Estimates, from a fitted model

For each compound: ML-estimated Debye temperature θ_D [K]; ML-estimated polycrystalline shear modulus [gigapascals]; ML-estimated enthalpy of formation from the elements [eV per atom]
Fe3Sb is 300, 46, -0.03
SnZn6Se8 is 240, 23, -0.74
LaOs is 170, 29, -0.13
MoO2.58F0.42 is 360, 37, -2.05
TiNbZrN3 is 670, 170, -1.65
Eu4Ru3Ni is 170, 23, -0.15
PdO3Sb2 is 230, 21, -1.20
Rh0.1Ru0.9 (Fm-3m) is 520, 190, 0.01
Co3PdC is 390, 79, 0.03
EuAs3Pt5 is 200, 41, -0.64
Ni0.8Pt0.2 is 380, 80, -0.08
YAsPt is 260, 50, -1.26
LaB2Ag2 is 300, 46, -0.23
SmFeGe3 is 310, 49, -0.50
HfSnI3Br6Cl3 is 110, 5.5, -0.94
Si0.78Ge0.22 is 520, 61, -0.06
GeB3 (Pm-3n) is 780, 120, 0.00
Ni2Sb2O7 is 530, 100, -1.51
CdMg4S0.8SeO3.2 is 430, 49, -2.26
Ba2Al5As5 is 290, 32, -0.82
Br8Cs4Hg2I6Mg3 is 110, 6.4, -1.45
Na3Mn5Tl is 240, 22, 0.03
Hf15Te15Ir2 is 210, 40, -0.90
Cr0.81Fe0.19 is 560, 110, 0.09